# Neural-network predictions for materials that may not exist

## orthorhombic BiZnNi [Amm2, no. 38]
ML-r2SCAN results
reflectance (450 nm): 55.7 %